Estimated by a model fitted to DFT

wurtzite GaN, Sr_Ga-N_i complex | ML-estimated HSE06 | binding energy associated with Sr_Ga(-1) + N_i(+1) → Sr_Ga–N_i(0) 0.8 eV
β-Ga2O3, Co_i defect paired with S on the O sublattice at nearest-neighbour distance | estimated HSE06 | energy released by the reaction S_O(0) + Co_i(+1) → S_O–Co_i(+1) -0.05 eV
3C-SiC, P on Si's site next to a vacancy of Si | ML-predicted HSE06 | defect-pair binding energy for P_Si(+1) + v_Si(-1) → P_Si–v_Si(0) 0.7 eV
α-quartz SiO2, Sn_Si-Zn_Si complex | surrogate HSE06 | stabilization energy of the pair in Sn_Si(0) + Zn_Si(+1) → Sn_Si–Zn_Si(+1) 0.35 eV